Surrogate-model predictions

| Crystal | Functional | Remark | Work of separation [J/m²] |
|---|---|---|---|
| CuAl2(211) [I4/mcm]/FeRh(110) [Pm-3m] interface | ML-estimated r2SCAN+rVV10 | - | 3.55 |
| P6/mmm ScB2(10-11) on Pm-3m Ni3Ge(111) | ML-estimated r2SCAN+rVV10 | - | 3.67 |
| Nb(110) on ScB2(10−11) | ML-estimated r2SCAN+rVV10 | this method has passed no lab check, and failed one on pairs that react | 3.46 |
| ScAl3(111) [Pm-3m]/Si(111) [Fd-3m] interface | ML-estimated r2SCAN+rVV10 | this method failed a lab check: work of separation | 2.39 |
| TiAl(110) [P4/mmm]/Pt2Si(100) [I4/mmm] interface | ML-estimated r2SCAN+rVV10 | - | 3.66 |
| PtCoO2(01-12) [R-3m]/Sb2Te3(0001) [R-3m] interface | ML-estimated r2SCAN+rVV10 | this method failed a lab check: work of separation | 0.67 |
| Al(110) [Fm-3m]/Hf5Ge3(10-10) [P63/mcm] interface | ML-estimated r2SCAN+rVV10 | - | 3.33 |
| Im-3m W(110) on Pnma LaGaO3(100) | ML-estimated r2SCAN+rVV10 | this method failed a lab check: work of separation | 2.4 |
| R-3m NaInS2(10-14) on P-4m2 InGaP2(112) [zincblende (110)] | ML-estimated r2SCAN+rVV10 | - | 0.61 |
| SrTl(110) [Pm-3m]/Pd3Sn(111) [Pm-3m] interface | ML-estimated r2SCAN+rVV10 | - | 2.06 |
| HoS(100) [Fm-3m]/Ac(100) [Fm-3m] interface | ML-estimated r2SCAN+rVV10 | - | 1.52 |
| BaO(100) [Fm-3m]/La2GeI2(0001) [R-3m] interface | ML-estimated r2SCAN+rVV10 | - | 0.32 |
| Cr(110) [Im-3m]/Ag(111) [Fm-3m] interface | ML-estimated r2SCAN+rVV10 | - | 2.93 |
| Cs(100) [Im-3m]/PbS(110) [Fm-3m] interface | ML-estimated r2SCAN+rVV10 | this method failed a lab check: work of separation | 0.67 |
| Ru(0001) [P63/mmc]/SrMg2As2(10-11) [P-3m1] interface | ML-estimated r2SCAN+rVV10 | this method failed a lab check: work of separation | 1.66 |
| Ti(10-11) [P63/mmc]/LaZn(111) [Pm-3m] interface | ML-estimated r2SCAN+rVV10 | - | 2.67 |
| ScAl3(100) [Pm-3m]/NaCl(110) [Fm-3m] interface | ML-estimated r2SCAN+rVV10 | this method failed a lab check: work of separation | 0.46 |
| HfH2(101) [I4/mmm]/HoRh(110) [Pm-3m] interface | ML-estimated r2SCAN+rVV10 | - | 2.3 |
| Cs2TeBr6(100) [Fm-3m]/BaTiO3(100) [Amm2] interface | ML-estimated r2SCAN+rVV10 | - | 0.21 |
| NiAl(110) on Ti-terminated Ti3SiC2(0001) | ML-estimated r2SCAN+rVV10 | this method has passed no lab check, and failed one on pairs that react | 4.09 |
| MgAu(110) [Pm-3m]/BeO(11-20) [P63mc] interface | ML-estimated r2SCAN+rVV10 | this method failed a lab check: work of separation | 0.58 |
| Sr3P4(110) [Fdd2]/LiF(100) [Fm-3m] interface | ML-estimated r2SCAN+rVV10 | - | 0.42 |
| Ti3SiC2(0001) [P63/mmc]/ErMg(110) [Pm-3m] interface | ML-estimated r2SCAN+rVV10 | - | 3.49 |
| Os(0001) on Ti-ended Ti3SiC2(0001) (312 MAX structure) | ML-estimated r2SCAN+rVV10 | this method has passed no lab check, and failed one on pairs that react | 5.7 |
| MoGe2(100) [Pnma]/Cr3C2(001) [Pnma] interface | ML-estimated r2SCAN+rVV10 | - | 3.58 |
| SrMg(100) [Pm-3m]/RhSi(100) [P213] interface | ML-estimated r2SCAN+rVV10 | - | 2.27 |
| PtGe(001) [Pnma]/TbZn(110) [Pm-3m] interface | ML-estimated r2SCAN+rVV10 | - | 2.69 |
| P-4m2 AlInP2(100) [zincblende (110)] on I-4 ZnIn2Se4(100) | ML-estimated r2SCAN+rVV10 | - | 0.65 |
| ScF3(110) [Pm-3m]/AgAlSe2(110) [I-42d] interface | ML-estimated r2SCAN+rVV10 | - | 0.9 |
| Zr3Al3C5(0001) [P63/mmc]/ThSe(100) [Fm-3m] interface | ML-estimated r2SCAN+rVV10 | - | 1.72 |
| Fm-3m Co2MnSi(211) on Pnma ZrPtGe(001) | ML-estimated r2SCAN+rVV10 | - | 3.7 |
| Ru5Si3(110) [Pbam]/Cu2S(100) [P43212] interface | ML-estimated r2SCAN+rVV10 | this method failed a lab check: work of separation | 2.27 |